All results below come from a machine-learned surrogate that estimates what the named method would give; none is a calculation or measurement. Some random noise has been added.

Note on an interstitial sodium atom at the interface that SiGe(110) forms with Nb3Au2 (remark: an idealized interface): segregation energy per dopant atom with ML-predicted r2SCAN is -1.5 eV.
The binding energy for neutral defects (energy cost of separating the pair) that ML-predicted HSE06 assigns to a H–Sb defect pair (H_i–Sb_La) in hexagonal lanthanum oxide (No. 164) is 1.8 eV.
For a system consisting of the chromium(110)/silica(111) (α-cristobalite type) stack with phosphorus at a dose of 1.9e14 cm^-2 between the layers (remark: this method failed a lab check: a work of adhesion's change between two substrates), the ML-predicted r²SCAN+rVV10 work of separation is 1.09 J m-2.
For zirconia(210) (polar orthorhombic hafnia type) coated with gold(001), with 12.1 atoms of boron per square nanometre at the boundary (remark: not checked against measurements), the relaxed separation work at the ML-predicted r2SCAN level of theory is about 0.8 J m-2.
In the case of the tungsten(110)/Si-terminated FeSi-type cobalt monosilicide (111) boundary decorated with 0.57 ML of sulfur (remark: this method has passed no lab check, and failed one on pairs that react), the work of separation (relaxed, with the impurity staying on whichever surface gives the lower energy) from ML-predicted r²SCAN+rVV10 is 2.14 J m-2.
As for the vanadium interstitial paired with the W interstitial in alpha-GaN, the pairing energy (neutral pair from neutral constituents, energy cost of separating the pair) with ML-predicted HSE06 comes out at 2.83 eV.
Q: What is the ML-predicted r2SCAN impurity-modified work of separation for the rhodium(111)/rock salt-type lithium fluoride (001) interface after the addition of 1.2e15 titanium atoms per square centimetre (remark: not checked against measurements)? A: 0.7 J m-2.
The ML-predicted HSE06 data give the binding energy (positive if they attract) (between neutral defects) for interstitial Na next to interstitial vanadium in zinc-blende AlAs (F-43m) as 0.8 eV.
Note on an extra zirconium atom between lattice sites at the interface of PdGa on silicon(110) (remark: an idealized interface): energy of segregation (dopant at the optimal interface site minus dopant in the semiconductor) with ML-predicted r2SCAN is -2.68 eV.
The predicted binding energy (positive if they attract) (between neutral defects) for a pair made of Au substituting for Si and Sr substituting for Ge in zinc blende SiGe (ordered arrangement of the alloy atoms), using ML-predicted HSE06, is 1.6 eV.
For zinc(0001) on rhombohedral trifluoride-type aluminum fluoride (01-12) with oxygen impurities at 8.3e14 cm⁻² trapped beneath the film (remark: not checked against measurements), the ML-predicted r2SCAN relaxed adhesion energy (work per area to split the interface, minimized over which surface keeps the impurity) is about 0.31 J m-2.
For the relaxed adhesion energy (work per area to split the interface, minimized over which surface keeps the impurity) for the nickel(111)/orthorhombic perovskite-type lanthanum indate (100) interface with sulfur at a coverage of 0.59 ML (remark: not checked against measurements), the ML-predicted r2SCAN value is about 0.1 J m-2.
